Estimates, from a fitted model

For each compound: ML-estimated energy of formation [eV/atom]; ML-estimated volume per atom [Å³]
Lu<sub>6</sub>Pu<sub>23</sub> -0.22, 24.1
NpTi2Ni -0.22, 17.44
La<sub>2</sub>NpSi<sub>2</sub>B<sub>2</sub> -0.62, 19.87
Ba2U2SnSeS8 -1.65, 26.2
UTeO<sub>6</sub> -2.21, 14.81
Th3Si -0.49, 28.2
NpSi1.8Te0.2 -0.53, 19.57
Pu<sub>5</sub>O<sub>8</sub> -3.48, 15.05